# Output of a DFT surrogate for real and hypothetical materials (not calculations)

Calculations on Zr5GaSb2 [I4/mcm, no. 140] with ML-DFT-r2SCAN yield a shear modulus of 67 GPa. With ML-r²SCAN with HSE06 band edges, we obtain for an aluminum antisite on the lanthanum site in La3Al5O12 [P21/c, no. 14] (Δμ at the growth limit of lowest defect ΔH_f) (remark: further charges may be stable) a formation energy with Fermi level in mid gap of 2.66 eV. With ML-r²SCAN+U and HSE06, we obtain for CoGe(AlO3)2 [R-3, no. 148] a static dielectric constant of 10.1. With ML-r²SCAN+rVV10, we obtain for I-42d CuGaS2(101) on F-43m ScNiSb(100) (remark: this method failed a lab check) a work of separation of 1.41 J/m². With ML-r²SCAN+rVV10, we obtain for HgAgAs [R3m, no. 160] a plasma frequency of 2.09 eV. Calculations on melt-quenched amorphous TiO2/P2O5-doped GeO2 (15.1 mol% TiO2 and 8.1 mol% P2O5) with ML-r²SCAN+rVV10 (remark: a learned potential made the glass) yield a density of 3.44 g/cm³. With ML-r²SCAN+rVV10, we obtain for melt-quenched amorphous SrO/Nb2O5-doped TiO2 (16.5 mol% SrO and 3.1 mol% Nb2O5) (remark: a learned potential made the glass) a density of 4.10 g/cm³. With ML-r²SCAN+rVV10, we obtain for amorphous Sr oxide (remark: a learned potential made the glass) a Young's modulus of 52.5 GPa. Calculations on the (110) surface of SrZr2P [P42/n] with ML-DFT-r2SCAN yield a work function of 2.46 eV. With ML-DFT-r2SCAN, we obtain for LaYO2Se [I4mm] (temperature: 300) a mean lattice thermal conductivity with one isotope of each element at 300 K by the Boltzmann equation in r2SCAN of 6.7 W/(m K). With ML-DFT-r2SCAN, we obtain for a (10-11)-oriented surface of RbPbNb3MoO12 [R3m, no. 160] a surface energy of 0.69 J/m2. With ML-DFT-HSE06, we obtain for a (1 0 0)-oriented surface of Zn2Ge2CoSb3 [C2, no. 5] (from the bulk band edges) an ionization potential of 4.67 eV. Calculations on the SiGe (Ge fraction 0.53125)/SiSn (Sn fraction 0.0625) heterojunction on Si(001) with ML-HSE06 with spin–orbit coupling (remark: this method failed a lab check) yield a hole barrier from the first layer into the second of 0.29 eV. With ML-DFT-r2SCAN, we obtain for SrSnP2O7 [P-1, no. 2] a bulk modulus of 38.2 GPa. With ML-r²SCAN on a learned potential's paths, we obtain for V_Y migration in Y2MnSi [Amm2, no. 38] (path: the easiest) a migration barrier of 0.95 eV. Calculations on amorphous As11Te76Ge13 with an ML model of a learned potential yield a density of 5.43 g/cm³.